Surrogate-model predictions

monoclinic HfO2 in P21/c, bromine replacing oxygen complexed with interstitial manganese by ML-HSE06 → binding energy Eb (Fermi energy at mid-gap, energy cost of separating the pair) 0.05 eV